Estimated by a model fitted to DFT

3C-carborundum, vacancy-assisted diffusion of substitutional O on C sites, q=+1 | ML-predicted r2SCAN | migration barrier: 4.48 eV
bixbyite scandium(III) oxide, interstitial N diffusion, q=-1 | ML-predicted r2SCAN | migration barrier: 1.44 eV
rutile stannic oxide, interstitial In diffusion, q=+1 | ML-r2SCAN | migration barrier: 0.71 eV
monoclinic zirconium oxide, interstitial Si diffusion, q=+2 | ML-r2SCAN | migration barrier: 2.6 eV
fluorite-type calcium difluoride, interstitial In diffusion, q=+1 | estimated r2SCAN | migration barrier: 1.14 eV
zincblende gallium(III) arsenide, interstitial Te diffusion, q=+2 | ML-r2SCAN | migration barrier: 1.3 eV
rutile germanium oxide, interstitial B diffusion, q=+1 | ML-estimated r2SCAN | migration barrier: 1.32 eV
β-gallia, interstitial Se diffusion, q=0 | ML-estimated r2SCAN | migration barrier: 0.39 eV